Estimates, from a fitted model

> what's the room-temperature ML-estimated high-frequency dielectric constant of Co0.96Mn0.04Cr2Se4?
13.2